Estimates for ideal, clean interfaces

marcasite-type NiSb2(010)/tetragonal Hf5Te4(110)
functional: ML-predicted r²SCAN+rVV10
work of separation: 1.02 J m⁻²

tetragonal Ni3P(100)/orthorhombic V3B4(001)
functional: ML-predicted r²SCAN+rVV10
work of separation: 5.07 J m⁻²

tetragonal Ta2Ni(110)/rutile-type IrO2(100)
functional: ML-predicted r²SCAN+rVV10
work of separation: 5.59 J m⁻²

P-3m1 Ti2O(01-11) on Pnma PdGe(011)
functional: ML-predicted r²SCAN+rVV10
work of separation: 2.55 J m⁻²

tetragonal Pr2O2Te(101)/SnSe(100) (Pnma)
functional: ML-predicted r²SCAN+rVV10
work of separation: 0.57 J m⁻²

Pm-3m SrHg(100) on Fd-3m ZnAl2O4(100)
functional: ML-predicted r²SCAN+rVV10
remark: this method failed a lab check: work of separation
work of separation: 2.87 J m⁻²

CsCl-type HoRh(110)/orthorhombic FeAl3Si2(001)
functional: ML-predicted r²SCAN+rVV10
work of separation: 3.1 J m⁻²

cubic NiAl(110)/monoclinic SrBi2O4(100)
functional: ML-predicted r²SCAN+rVV10
remark: this method failed a lab check: work of separation
work of separation: 0.46 J m⁻²

P-3m1 Sc2C(10-10) on I4/mcm Zr2Si(001)
functional: ML-predicted r²SCAN+rVV10
work of separation: 2.4 J m⁻²

tetragonal YB4(100)/rhombohedral Pt2Te3(0001)
functional: ML-predicted r²SCAN+rVV10
work of separation: 1.42 J m⁻²

I4/mcm CuAl2(110) on P-4m2 AlInAs2(001) [zincblende (100)]
functional: ML-predicted r²SCAN+rVV10
remark: this method failed a lab check: work of separation
work of separation: 1.17 J m⁻²

orthorhombic K2PtS2(001)/SiO2(001) (P41212)
functional: ML-predicted r²SCAN+rVV10
work of separation: 0.88 J m⁻²

cubic Laves phase MgCu2(111)/rhombohedral Bi2Te2Se(0001)
functional: ML-predicted r²SCAN+rVV10
remark: this method failed a lab check: work of separation
work of separation: 1.02 J m⁻²

face-centered cubic Al(100)/tetragonal Ta2Ni(211)
functional: ML-predicted r²SCAN+rVV10
work of separation: 4.32 J m⁻²

orthorhombic CuTe(001)/hexagonal close-packed Lu(10-11)
functional: ML-predicted r²SCAN+rVV10
work of separation: 2.26 J m⁻²

tetragonal Nb5Te4(110)/hexagonal BaAg5(10-10)
functional: ML-predicted r²SCAN+rVV10
work of separation: 1.05 J m⁻²

Cmcm YGe(001) on R-3m Sb2Te3(0001)
functional: ML-predicted r²SCAN+rVV10
remark: this method failed a lab check: work of separation
work of separation: 0.87 J m⁻²

trigonal Ta2C(01-11)/face-centered cubic Al(100)
functional: ML-predicted r²SCAN+rVV10
work of separation: 3.11 J m⁻²

orthorhombic Ni2Si(101)/hexagonal AuSn(10-10)
functional: ML-predicted r²SCAN+rVV10
work of separation: 2.07 J m⁻²

monoclinic TaS3(10-1)/hexagonal CuS(0001)
functional: ML-predicted r²SCAN+rVV10
work of separation: 0.63 J m⁻²

monoclinic TaSe3(001)/cubic TiCoSb(110)
functional: ML-predicted r²SCAN+rVV10
remark: this method failed a lab check: work of separation
work of separation: 1.4 J m⁻²

γ-Ni(111)/orthorhombic IrGe(001)
functional: ML-predicted r²SCAN+rVV10
work of separation: 3.42 J m⁻²

Ca(111) deposited on TiB(210)
functional: ML-predicted r²SCAN+rVV10
remark: this method has passed no lab check, and failed one on pairs that react
work of separation: 2.13 J m⁻²

Im-3m Nb(100) on P6222 NbSi2(10-10)
functional: ML-predicted r²SCAN+rVV10
work of separation: 4.76 J m⁻²

body-centered cubic Mo(110)/Cu3Au-type HfIr3(100)
functional: ML-predicted r²SCAN+rVV10
work of separation: 6.11 J m⁻²

β-Co(110)/B2 SmRh(100)
functional: ML-predicted r²SCAN+rVV10
work of separation: 4.13 J m⁻²

orthorhombic Ca2SnO4(010)/cubic VFeSb(110)
functional: ML-predicted r²SCAN+rVV10
work of separation: 2.36 J m⁻²

β-Ta2N(10-10)/orthorhombic SiSe2(110)
functional: ML-predicted r²SCAN+rVV10
remark: this method failed a lab check: work of separation
work of separation: 1.33 J m⁻²

Co(0001) deposited on Zr-terminated ZrB2(0001)
functional: ML-predicted r²SCAN+rVV10
remark: this method has passed no lab check, and failed one on pairs that react
work of separation: 4.81 J m⁻²

cubic Nb3Ge(100)/face-centered cubic Al(100)
functional: ML-predicted r²SCAN+rVV10
work of separation: 3.85 J m⁻²

body-centered cubic Na(100)/α-Tl(0001)
functional: ML-predicted r²SCAN+rVV10
work of separation: 0.73 J m⁻²

P21/c Pt5Se4(001) on Fm-3m NaCl(100)
functional: ML-predicted r²SCAN+rVV10
remark: this method failed a lab check: work of separation
work of separation: 0.37 J m⁻²